Estimates, from a fitted model

For each compound: ML-estimated lattice constant a [Å]; ML-estimated formation enthalpy [eV/atom]; ML-estimated thermal conductivity λ [W/(m K)]
Ca3PCl2.46Br0.54 (Pm-3m) 5.33 -2.26 2.3
Mn3Cu0.6Rh0.4N0.87 (Pm-3m) 3.87 -0.30 10
Zr$_4$AlC$_3$ (P6$_3$/mmc, no. 194) 3.24 -0.95 24
Cu$_{1.4}$SnFe$_{1.6}$Se$_4$ (I$\bar{4}$2m, no. 121) 5.50 -0.37 2.3
Ta$_2$Ti$_{21}$B$_6$ (Fm$\bar{3}$m, no. 225) 8.4 -0.33 12
ZnIrF6 (R-3) 5.02 -1.97 2.4
La$_2$Ti$_2$Se$_2$O$_5$ (I4/mmm, no. 139) 3.92 -3.13 2.3
Ba$_3$Ru(CP)$_3$ (P6$_3$/m, no. 176) 9.4 -0.61 1.6
Pt$_{0.06}$Fe$_{1.94}$B (I4/mcm, no. 140) 5.94 -0.22 18
HfVC (I4/mmm) 3.28 -0.74 24
Ba$_2$Mn$_{0.59}$CdRe$_{0.41}$O$_6$ (I4/m, no. 87) 7.5 -2.31 1.8
KAg$_3$S$_2$ (Fd$\bar{3}$m, no. 227) 6.8 -0.50 0.48
KEu$_2$ (P6$_3$/mmc, no. 194) 7.6 0.00 1.6
Ho$_{0.8}$Gd$_{0.2}$S$_{1.007}$O$_{0.015}$ (Fm$\bar{3}$m, no. 225) 6.7 -2.30 16
Rb$_2$Cs$_4$Co$_2$O$_5$ (P4$_2$/mnm, no. 136) 7.6 -1.40 0.76
Zn$_{0.282}$Mn$_{0.658}$Ge$_{0.82}$Bi$_{2.02}$Te$_5$ (P$\bar{3}$m1, no. 164) 4.37 -0.26 0.77
EuCrSe4 (I41/amd) 7.0 -1.09 1.4
LaAl$_4$Ge$_2$Rh (P4/mmm, no. 123) 4.19 -0.67 16
AuBa$_3$ (Pm$\bar{3}$m, no. 221) 6.11 -0.39 5.1
MgPd$_2$P$_4$ (I4/mmm, no. 139) 10.2 -0.51 4.5
Mn4V2O9 (P-3c1) 7.8 -2.27 2.8
SmMo$_{1.6}$Sn$_{2.4}$As$_{12}$ (Im$\bar{3}$, no. 204) 8.9 -0.29 1.9
Mn$_{1.56}$Zn$_{11}$Pd$_{0.44}$ (I$\bar{4}$3m, no. 217) 10.1 -0.13 22
CuSO (I4/mmm, no. 139) 4.99 -0.67 6.0
PrEu$_3$(TaO$_3$)$_4$ (Im$\bar{3}$, no. 204) 6.6 -3.25 2.9
LiBrO3 (P213) 6.03 -0.73 1.4
Mg$_6$OsTe$_2$ (P$\bar{6}$2m, no. 189) 8.3 -0.44 4.0
Nb$_4$VC$_5$ (Fm$\bar{3}$m, no. 225) 4.76 -0.66 33
Hf$_2$Zr$_3$Au$_3$ (P6$_3$/mcm, no. 193) 4.62 -0.53 17
Ti$_{0.2392}$Nb$_{0.0208}$Hf$_{0.37}$Zr$_{0.37}$NiSn (F$\bar{4}$3m, no. 216) 6.24 -0.68 5.5
Ca$_{0.3}$Ba$_{2.7}$N (P6$_3$/mcm, no. 193) 8.0 -0.49 4.5
InSnPb$_3$La$_7$ (P$\bar{3}$m1, no. 164) 9.4 -0.73 0.70